# Values estimated by a neural network for possibly hypothetical materials (not calculations)

Crystal	Symmetry	Method	Result
TaIrPd₂	Amm2	ML-DFT (r2SCAN)	absorption of a small sphere in water (700 to 1350 nm) 2.79 μm²/μm³
Cs₆In₄GeTe₁₀S₃	C2/c	ML-r2SCAN+rVV10 shifted to the HSE06 gap	onset of direct absorption at 1 per μm 2.20 eV
GeO₂Br₂	Cc	ML-r2SCAN+rVV10 and r2SCAN	largest shear thickness coupling k2 3.1 %
PdMn₃RuP₄	C2/m	ML-r2SCAN+rVV10	size of the spin polarisation at Fermi level 0.3 %
Pr₃Y₃Al₈Si₁₂	P-3m1	ML-DFT (r2SCAN)	permittivity at 633 nm (ε2) 20.1
Ba2ZnInSn7Pd	P21/m	ML-DFT (r2SCAN)	hydrostatic bulk modulus 46 GPa
Mg₃Au₂In	P4/mmm	ML-DFT (r2SCAN)	permittivity at 633 nm (ε2) 10.9
Li₂AgI₃	Cc	ML-r2SCAN+rVV10	vibrational free energy (1000 K) -518 meV/atom